Estimates for ideal, clean interfaces

According to estimated r2SCAN+rVV10, the TaP(001)/CaI2(0001) interface (remark: this method failed a lab check: work of separation) has a work of separation of 0.5 J/m².
At the estimated r2SCAN+rVV10 level, the ScPd3(111)/TaSi2(0001) interface shows a work of separation of 3.9 J/m².
At the estimated r2SCAN+rVV10 level, the ZrIr3(100)/BaB2Se6(001) interface (remark: this method failed a lab check: work of separation) shows a work of separation of 2.5 J/m².
According to estimated r2SCAN+rVV10, the Nb(110)/Ca3BN3(110) interface (remark: this method failed a lab check: work of separation) has a work of separation of 2 J/m².
At the estimated r2SCAN+rVV10 level, the SrNbO3(100)/GaAs(110) interface (remark: this method failed a lab check: work of separation) shows a work of separation of 1.4 J/m².
According to estimated r2SCAN+rVV10, the Ir(110)/Zn3P2(001) interface (remark: this method failed a lab check: work of separation) has a work of separation of 3.5 J/m².
At the estimated r2SCAN+rVV10 level, the Au(111)/AlN(0001)B interface (remark: this method failed a lab check: work of separation) shows a work of separation of 1.9 J/m².
According to estimated r2SCAN+rVV10, the Zr(0001)/PbSe(100) interface (remark: this method failed a lab check: work of separation) has a work of separation of 2.5 J/m².
At the estimated r2SCAN+rVV10 level, the FeB(110)/Th2N2Te(103) interface (remark: this method failed a lab check: work of separation) shows a work of separation of 1.8 J/m².
According to estimated r2SCAN+rVV10, the ScSi(111)/SrS(100) interface (remark: this method failed a lab check: work of separation) has a work of separation of 0.8 J/m².
At the estimated r2SCAN+rVV10 level, F-43m LuNiSb(110) on Fd-3m Lu2Sn2O7(110) shows a work of separation of 1.9 J/m².
At the estimated r2SCAN+rVV10 level, the Mo5Si3(101)/Sr2Ge(100) interface (remark: this method failed a lab check: work of separation) shows a work of separation of 1.9 J/m².
According to estimated r2SCAN+rVV10, the KTbS2(0001)/Cs2O(0001) interface has a work of separation of 0.5 J/m².
According to estimated r2SCAN+rVV10, the ScSe(100)/YScO3(001) interface (remark: this method failed a lab check: work of separation) has a work of separation of 1.1 J/m².
At the estimated r2SCAN+rVV10 level, P63mc PbI2(0001) [4H polytype] on R-3m Sr2NI(0001) shows a work of separation of 0.1 J/m².
According to estimated r2SCAN+rVV10, F-43m InAs(110) on F-43m LiZnN(110) has a work of separation of 0.7 J/m².